Neural-network predictions for real and hypothetical materials

We ran ML-r²SCAN on ordered GeSe₀.₅S₀.₅ (space group P-4m2) and found that its largest longitudinal d is 26 pC/N. We ran ML-r2SCAN+rVV10 and r2SCAN on YSbSe₃ (space group P2₁/m) and found that its hole polaron mass is 0.8 m_e.